Estimated by a model fitted to DFT

Within ML-r2SCAN+rVV10, ThGe(100) [Fm$\bar{3}$m]/WTe$_{2}$(001) [Pmn2$_{1}$] is found to have a work of separation per unit area of 0.75 J m⁻². Within ML-r2SCAN+rVV10, MoS$_{2}$(0001) [R3m]/TiO$_{2}$(101) [P4$_{2}$/mnm] is found to have a work of separation per unit area of 0.36 J m⁻². Within ML-r2SCAN+rVV10, Fm-3m NbN(100) on R-3m Bi2GeTe4(0001) (remark: this method failed a lab check: work of separation) is found to have a work of separation per unit area of 0.81 J m⁻². MnPd(001) [P4/mmm]/Ir$_{3}$Si$_{4}$(100) [Pnma] was studied in ML-r2SCAN+rVV10, where its work of separation per unit area equals 3.72 J m⁻². Within ML-r2SCAN+rVV10, Mg(0001) [P6$_{3}$/mmc]/HfC(100) [Fm$\bar{3}$m] is found to have a work of separation per unit area of 1.56 J m⁻². Within ML-r2SCAN+rVV10, I-42d ZnSnSb2(110) on F-43m TiPtSn(110) is found to have a work of separation per unit area of 2.23 J m⁻². CoSi$_{2}$(110) [Fm$\bar{3}$m]/Nb$_{3}$Sn(110) [Pm$\bar{3}$n] was studied in ML-r2SCAN+rVV10, where its work of separation per unit area equals 4.34 J m⁻². YGa$_{2}$(10$\bar{1}$1) [P6/mmm]/Cd(0001) [P6$_{3}$/mmc] was studied in ML-r2SCAN+rVV10, where its work of separation per unit area equals 1.48 J m⁻². the W(110)/Zr-terminated CaZrO$_{3}$(010) (orthorhombic perovskite type) interface was studied in ML-r2SCAN+rVV10 (remark: this method failed a lab check: a work of adhesion's change between two substrates), where its interface separation energy equals 1.98 J m⁻². P-3m1 Ba5Ta4O15(0001) on Fm-3m CsF(100) was studied in ML-r2SCAN+rVV10, where its work of separation per unit area equals 0.58 J m⁻². Al(110) [Fm$\bar{3}$m]/ZrRh$_{3}$(111) [Pm$\bar{3}$m] was studied in ML-r2SCAN+rVV10, where its work of separation per unit area equals 4.12 J m⁻². V$_{5}$Si$_{3}$(110) [I4/mcm]/Mg$_{2}$Si(110) [Fm$\bar{3}$m] was studied in ML-r2SCAN+rVV10 (remark: this method failed a lab check: work of separation), where its work of separation per unit area equals 2.44 J m⁻². Within ML-r2SCAN+rVV10, IrO$_{2}$(100) [P4$_{2}$/mnm]/BiPO$_{4}$(10$\bar{1}$0) [P3$_{1}$21] (remark: this method failed a lab check: work of separation) is found to have a work of separation per unit area of 1.54 J m⁻². Within ML-r2SCAN+rVV10, ZrO$_{2}$(110) [Fm$\bar{3}$m]/Ba$_{3}$MgNb$_{2}$O$_{9}$(11$\bar{2}$0) [P$\bar{3}$m1] is found to have a work of separation per unit area of 1.72 J m⁻². Within ML-r2SCAN+rVV10, Tb(0001) [P6$_{3}$/mmc]/SrTl(100) [Pm$\bar{3}$m] is found to have a work of separation per unit area of 2.31 J m⁻². P6/mmm SrPd5(10-10) on Pnma PdSi(101) was studied in ML-r2SCAN+rVV10, where its work of separation per unit area equals 3.55 J m⁻². ThIr$_{5}$(10$\bar{1}$0) [P6/mmm]/Pr(0001) [P6$_{3}$/mmc] was studied in ML-r2SCAN+rVV10, where its work of separation per unit area equals 4.1 J m⁻². the Ti(0001)/SrO(001) (rock salt type) interface was studied in ML-r2SCAN+rVV10 (remark: this method failed a lab check: a work of adhesion's change between two substrates), where its interface separation energy equals 1.54 J m⁻². Within ML-r2SCAN+rVV10, Fm-3m ErSb(100) on Fm-3m YH2(111) is found to have a work of separation per unit area of 1.35 J m⁻². Within ML-r2SCAN+rVV10, ZrRh$_{3}$(100) [Pm$\bar{3}$m]/CaZrO$_{3}$(010) [Pnma] (remark: this method failed a lab check: work of separation) is found to have a work of separation per unit area of 2.54 J m⁻². PtCoO$_{2}$(01$\bar{1}$2) [R$\bar{3}$m]/RbO(001) [Immm] was studied in ML-r2SCAN+rVV10 (remark: this method failed a lab check: work of separation), where its work of separation per unit area equals 0.57 J m⁻². the Pt$_{3}$Sn(111)/Mo$_{2}$C(101) (ζ-Fe2N type) interface was studied in ML-r2SCAN+rVV10 (remark: this method has passed no lab check, and failed one on pairs that react), where its interface separation energy equals 3.58 J m⁻². V$_{2}$B$_{3}$(010) [Cmcm]/Pm(0001) [P6$_{3}$/mmc] was studied in ML-r2SCAN+rVV10, where its work of separation per unit area equals 3.24 J m⁻². P63/mmc TiSe(10-10) on Pmc21 AlInN2(110) [wurtzite (10-10)] was studied in ML-r2SCAN+rVV10 (remark: this method failed a lab check: work of separation), where its work of separation per unit area equals 1.57 J m⁻². Pbcn W2C(010) on Pnma NiGe(011) was studied in ML-r2SCAN+rVV10, where its work of separation per unit area equals 3.29 J m⁻². Within ML-r2SCAN+rVV10, CuAu$_{3}$(100) [Pm$\bar{3}$m]/ScPd$_{3}$(100) [Pm$\bar{3}$m] is found to have a work of separation per unit area of 3.98 J m⁻². Within ML-r2SCAN+rVV10, the Ba(110)/NaCl(110) (rock salt type) interface (remark: this method failed a lab check: a work of adhesion's change between two substrates) is found to have an interface separation energy of 0.48 J m⁻². YSi$_{2}$(103) [I4$_{1}$/amd]/NaCl(100) [Fm$\bar{3}$m] was studied in ML-r2SCAN+rVV10 (remark: this method failed a lab check: work of separation), where its work of separation per unit area equals 0.31 J m⁻². ZrC(100) [Fm$\bar{3}$m]/Bi(01$\bar{1}$2) [R$\bar{3}$m] was studied in ML-r2SCAN+rVV10, where its work of separation per unit area equals 1.45 J m⁻². Within ML-r2SCAN+rVV10, Ni$_{3}$C(11$\bar{2}$3) [R$\bar{3}$c]/TaS$_{2}$(0001) [P6$_{3}$/mmc] is found to have a work of separation per unit area of 1.77 J m⁻². Within ML-r2SCAN+rVV10, Al(110) [Fm$\bar{3}$m]/Ga(001) [Cmce] is found to have a work of separation per unit area of 1.5 J m⁻². Al(110) [Fm$\bar{3}$m]/HfRu(110) [Pm$\bar{3}$m] was studied in ML-r2SCAN+rVV10, where its work of separation per unit area equals 3.24 J m⁻².